* Si8GeAs3Te4 [R-3m]: ML-DFT (r2SCAN) Poisson ratio 0.257
* CoTaMg6 [P4/mmm]: ML-DFT (r2SCAN) Poisson ratio 0.230
* AuW23N48 [P1]: ML-DFT (r2SCAN) Poisson ratio 0.292
* LaNb2Mg4 [I4/mmm]: ML-DFT (r2SCAN) Poisson ratio 0.289
* Fr4SbSe2S4 [C2/c]: ML-r2SCAN+rVV10 Poisson ratio 0.307
* SrMgAuZn [F-43m]: ML-DFT (r2SCAN) Poisson ratio 0.384
* YbRu2Si2 [I4/mmm]: ML-DFT (r2SCAN) Poisson ratio 0.270
* InScO3 [P63cm]: ML-DFT (r2SCAN) Poisson ratio 0.326
* CaAg6Pt5Au [R3m]: ML-DFT (r2SCAN) Poisson ratio 0.354
* V2Pt [P4/nmm]: ML-DFT (r2SCAN) Poisson ratio 0.335
* BaLa2Ni3AgMo4 [I4/mmm]: ML-DFT (r2SCAN) Poisson ratio 0.328
* LaNi2P2 [I4/mmm]: ML-DFT (r2SCAN) Poisson ratio 0.291
* Zr3Rh4P4 [Immm]: ML-DFT (r2SCAN) Poisson ratio 0.311
* Mg14Zr5In7Sn7N4 [P6_3/mmc]: ML-DFT (r2SCAN) Poisson ratio 0.253
* HfTi3NiB4 [Pmc2_1]: ML-DFT (r2SCAN) Poisson ratio 0.193
* SnRhPdNi [F-43m]: ML-DFT (r2SCAN) Poisson ratio 0.395
* AgGeInTe3 [Cm]: ML-r2SCAN+rVV10 Poisson ratio 0.328
* MgZr3Co2 [P4/mmm]: ML-DFT (r2SCAN) Poisson ratio 0.270
* Ca2La3Cu5As10 [I4/mmm]: ML-DFT (r2SCAN) Poisson ratio 0.273
* Hf7Te [Fm-3m]: ML-DFT (r2SCAN) Poisson ratio 0.307
* Ba3Ho4Se9 [R32]: ML-DFT (r2SCAN) Poisson ratio 0.286
* Ca2LaSn3Ge3B6 [Cmm2]: ML-DFT (r2SCAN) Poisson ratio 0.219
* Zn12CuAg7Ru4 [P21/m]: ML-DFT (r2SCAN) Poisson ratio 0.355
* GdMg7Ti7Ga21As2Pd3 [C2/m]: ML-DFT (r2SCAN) Poisson ratio 0.257